Formula & Space group & Case & Functional & Remark & Result \\
\hline
R3̄c Al₂O₃(112̄3) grown on P3₁21 AlAsO₄(0001) & - & - & ML-r²SCAN+rVV10 with HSE06 band edges & - & band offset VBM(Al₂O₃) − VBM(AlAsO₄) 1.21 eV \\
film of P3̄m1 Sb₂Te(0001) on R32 Ni₃S₂(213̄1) & - & - & ML-r²SCAN+rVV10 & this method failed a lab check & work per unit area to separate the interface into two free surfaces 0.68 J/m^2 \\
Fm3̄m LaMg₃(111)/I4₁/amd ZrSiO₄(110) & - & - & ML-r²SCAN+rVV10 with HSE06 band edges & this method failed a lab check & barrier height ΦBn 1.11 eV \\
P2/c MgWO₄(010) grown on P4̄m2 InGaP₂(100) [zincblende (110)] & - & - & ML-r²SCAN+rVV10 with HSE06 band edges & - & band offset VBM(MgWO₄) − VBM(InGaP₂) -3.05 eV \\
Be₅Au/Si(100) interface & - & - & ML-r2SCAN meta-GGA & - & γ_int 1.10 J/m^2 \\
Br2 Ca3 O12 Sr1 Ta2 & P2₁/c & - & ML-r²SCAN+U & without LO-TO splitting & maximum zone-center phonon frequency (no LO-TO splitting) 889 cm^-1 \\
CsPrMgTe3 & Cmcm & interstitial Pr, in the growth that favours it most & ML-r²SCAN+rVV10 with HSE06 band edges & further charges may be stable & defect formation energy E^f for a mid-gap Fermi level 1.15 eV \\
TiAl₂/Si(111) interface, with segregated Be & - & - & ML-r²SCAN with HSE06 band edges & this method failed a lab check & barrier height ΦBn 0.43 eV \\
Hf4 Ir5 Y1 & P4/mmm & - & ML-r2SCAN meta-GGA & - & ΔEf -0.99 eV/atom \\
Fe5 O14 Sc3 Ti1 & P321 & - & ML-r2SCAN meta-GGA & - & predicted band gap 1.58 eV \\
Ta(110) on a Ti-terminated PbTiO₃(100) (tetragonal perovskite structure) substrate & - & - & ML-r²SCAN+rVV10 & this method failed a lab check & reversible work per unit area to separate the interface into two free surfaces 2.63 J/m^2 \\
Mn1 O6 Te1 Y1 & C2/c & - & ML-r²SCAN+U & - & ΔEf -2.31 eV/atom \\
Na dissolved in Au at 900 K & - & - & ML-r2SCAN meta-GGA & - & free energy of solute segregation to grain boundaries -0.22 eV \\
Ac1 Cr1 O4 Sr1 & I4mm & - & ML-HSE06 hybrid DFT & - & predicted band gap 4.00 eV \\
monolayer BiOCl on Sn(101) & - & - & ML-r²SCAN+rVV10 & - & unrelaxed work of adhesion 0.25 J/m^2 \\
Cl1 Er1 Te1 & Pmmn & - & ML-r²SCAN+rVV10 & - & mh 0.44 m₀ \\